Machine-learning estimates, not calculations

Fm-3m Ni(100) on Pnma Sr3SiO(010) by ML-predicted r2SCAN+rVV10 (remark: this method failed a lab check: work of separation) -> work of separation (WoS) 1.5 J/m2